# A fitted model's guesses for materials that may not exist

O-doped Co at 600 K | ML-r²SCAN | free energy of segregation to grain boundaries: -1.0 eV
Be in Cu at 900 K | ML-r²SCAN | free energy of segregation to grain boundaries: -0.4 eV
Co-doped Pt at 550 K | ML-r²SCAN | free energy of segregation to grain boundaries: 0.0 eV
Sc-doped Rh at 550 K | ML-r²SCAN | free energy of segregation to grain boundaries: -0.5 eV
I-doped Ir at 900 K | ML-r²SCAN | free energy of segregation to grain boundaries: -1.7 eV
Ga in Rh at 500 K | ML-r²SCAN | free energy of segregation to grain boundaries: -0.3 eV
I-doped Mo at 700 K | ML-r²SCAN | free energy of segregation to grain boundaries: -1.7 eV
I-doped Ni at 450 K | ML-r²SCAN | free energy of segregation to grain boundaries: -1.3 eV
Bi-doped Cu at 500 K | ML-r²SCAN | free energy of segregation to grain boundaries: -1.0 eV
Hg in hcp Co at 400 K | ML-r²SCAN | free energy of segregation to grain boundaries: -0.7 eV
Ir in Ti at 600 K | ML-r²SCAN | free energy of segregation to grain boundaries: -0.5 eV
Au-doped Al at 400 K | ML-r²SCAN | free energy of segregation to grain boundaries: -0.5 eV
Nb-doped Mo at 600 K | ML-r²SCAN | free energy of segregation to grain boundaries: -0.1 eV
N-doped Ta at 500 K | ML-r²SCAN | free energy of segregation to grain boundaries: -1.3 eV
Ge-doped Cu at 900 K | ML-r²SCAN | free energy of segregation to grain boundaries: -0.4 eV
Tl-doped Ru at 600 K | ML-r²SCAN | free energy of segregation to grain boundaries: -1.0 eV
Ti in Ir at 600 K | ML-r²SCAN | free energy of segregation to grain boundaries: -0.2 eV
Al-doped Pd at 900 K | ML-r²SCAN | free energy of segregation to grain boundaries: -0.2 eV
Pb-doped Pd at 650 K | ML-r²SCAN | free energy of segregation to grain boundaries: -0.3 eV
Co in Ti at 600 K | ML-r²SCAN | free energy of segregation to grain boundaries: -0.7 eV
Rh-doped Cu at 900 K | ML-r²SCAN | free energy of segregation to grain boundaries: -0.1 eV
Sc-doped Mo at 450 K | ML-r²SCAN | free energy of segregation to grain boundaries: -0.6 eV
K in hcp Co at 500 K | ML-r²SCAN | free energy of segregation to grain boundaries: -1.8 eV
sulfur in hexagonal close-packed cobalt at 900 K | ML-r²SCAN | free energy of segregation to grain boundaries: -0.9 eV
chromium in hexagonal close-packed cobalt at 500 K | ML-r²SCAN | free energy of segregation to grain boundaries: -0.2 eV
O-doped Pd at 900 K | ML-r²SCAN | free energy of segregation to grain boundaries: -0.5 eV
H-doped Au at 750 K | ML-r²SCAN | free energy of segregation to grain boundaries: -0.1 eV
Cl-doped W at 400 K | ML-r²SCAN | free energy of segregation to grain boundaries: -2.8 eV
F in hcp Co at 600 K | ML-r²SCAN | free energy of segregation to grain boundaries: -1.1 eV
S in Cu at 700 K | ML-r²SCAN | free energy of segregation to grain boundaries: -1.0 eV
F-doped Cu at 450 K | ML-r²SCAN | free energy of segregation to grain boundaries: -1.0 eV
B in Rh at 600 K | ML-r²SCAN | free energy of segregation to grain boundaries: -1.2 eV